A fitted model's guesses for materials that may not exist (not first-principles results).

ML-HSE06 + spin-orbit coupling run on Si₁₋ₓGeₓ (x = 0.96875)/Al₀.₂₅Ga₀.₇₅As₀.₆₂₅Sb₀.₃₇₅ heterostructure grown on AlP(001) (remark: this method failed a lab check) finished: conduction-band offset (second layer minus the first layer) = -0.1 eV
ML-r²SCAN run on WNi2Ga2 (space group C2/m) finished: Drude plasma frequency = 4.2 eV
ML-r2SCAN+D4 run on ZrScBe4AsSe2S4 (space group P-1) finished: B0 = 65 GPa
ML-r2SCAN+rVV10 run on film of Pb(001) on orthorhombic perovskite-structured SrHfO₃(001) (remark: this method failed a lab check) finished: separation work = 0.6 J/m^2
ML-r²SCAN run on Mg16Ti2Zn5Ga4Ni2 (space group P-3m1) finished: Drude plasma frequency = 3.1 eV
ML-HSE06 + spin-orbit coupling run on MgS₁₋ₓSeₓ (x = 0.1875)/In₀.₅₆₂₅Al₀.₄₃₇₅As₀.₁₂₅P₀.₈₇₅ heterostructure grown on InAs(001) (remark: this method failed a lab check) finished: valence-band offset (first layer minus the second layer) = -1.5 eV
ML-r²SCAN run on As₃MnPbS₇Tl (space group C2/c, #15) finished: isotopically pure average lattice thermal conductivity at 300 K (r2SCAN, BTE) = 0.5 W m-1 K-1
ML-r²SCAN run on CaSe₆V₂ (space group Pbam, #55) finished: B0 = 33 GPa
ML-r2SCAN+rVV10 run on amorphous Al-La-B-Si-O (cation ratio Al:La:B:Si = 60:17:13:10) (remark: a learned potential made the glass) finished: E_form = -3.2 eV per atom
ML-r²SCAN run on Ca₂Cu₂Y (space group P4/mbm, #127) finished: heat of formation = -0.1 eV per atom
ML-r2SCAN with HSE06 band edges run on Ga₆Ge₅ (space group R3̄c, #167), germanium vacancy defect (VGe) (remark: further charges may be stable) finished: (0/-) acceptor level above the valence band = 0.2 eV
ML-r²SCAN run on CaF₂Sb₂Sr₃ (space group P4₂/mmc, #131), (114) face, from the bulk band edges finished: VBM depth below vacuum = 3.1 eV
ML-r2SCAN+rVV10 with HSE06 band edges run on tetragonal CoPt(101) contact on tetragonal ZrO₂(001) (remark: this method failed a lab check) finished: barrier height ΦBn = 1.5 eV
ML-HSE06 + spin-orbit coupling run on InAs/AlAs0.0625Sb0.9375 on InP(001) (remark: this method failed a lab check) finished: conduction-band offset (second layer minus the first layer) = 1.1 eV
ML-r²SCAN run on CrIr₁₂Mn₃ (space group P4/mmm, #123) finished: heat of formation = -0.2 eV per atom
ML-r²SCAN run on AuH₃Ra (space group C2/c, #15) finished: ion-clamped dielectric constant (r²SCAN) = 5.4
ML-r²SCAN run on Li₂O (space group P4₂/mnm, #136), (110) face finished: VBM depth below vacuum = 4.0 eV
ML-HSE06 + spin-orbit coupling run on InAs0.5625P0.4375/In0.75Ga0.25As on In0.5Al0.5As(001) (remark: this method failed a lab check) finished: valence-band offset (first layer minus the second layer) = -0.2 eV
ML-HSE06 + spin-orbit coupling run on In₀.₁₂₅Al₀.₃₇₅Ga₀.₅As₀.₅₆₂₅P₀.₄₃₇₅/GaAs heterostructure grown on In₀.₃₇₅Al₀.₆₂₅As(001) (remark: this method failed a lab check) finished: conduction-band offset (second layer minus the first layer) = -0.4 eV
ML-r2SCAN+rVV10 run on C2/c LuNbO4(110) on I-42d CuInTe2(001) (remark: this method failed a lab check) finished: ideal work of separation (W_sep) = 0.5 J/m^2
ML-r2SCAN+rVV10 run on Au₄Pt₃ (space group R3̄m, #166), neutral gold vacancy defect (VAu), in the gold-rich limit finished: formation energy E_f = 0.7 eV
ML-r2SCAN+rVV10 run on Al₂In₄Po₃Te₆ (space group I4₁md, #109) finished: hole effective mass mh* = 0.9 m_0
ML-r2SCAN+rVV10 with HSE06 band edges run on HfZrI8 (space group C2), Zr on Hf's site (remark: further charges may be stable) finished: (+/0) donor level above the valence band = 0.0 eV
ML-r2SCAN with HSE06 band edges run on ScSe on InGaP2(001) (remark: this method failed a lab check) finished: barrier height ΦBn = 0.8 eV